Estimates, from a fitted model

Columns: ML-estimated band gap [eV]; ML-estimated static dielectric constant; ML-estimated formation enthalpy [eV/atom]
In5 Li1 S12 Sr4 (P-42$_{1}$c): 2.9 13.1 -1.44
Cs1 P1 Rb2: 1.0 14.3 -0.36
Gd2 Mn2 O3 S2 (I4/mmm): 1.9 22.5 -2.57
NiS$_{1.75}$Se$_{0.25}$: 0.38 12.5 -0.42
RbSnAsS4: 2.2 13.7 -0.66
Bi1 Br1 Ge1 S2: 1.6 23.6 -0.50
Cu2 O4 Sn1 Zn1: 1.7 9.5 -1.31
In$_{0.96}$AgGe$_{0.04}$O$_{2}$: 2.9 10.5 -1.25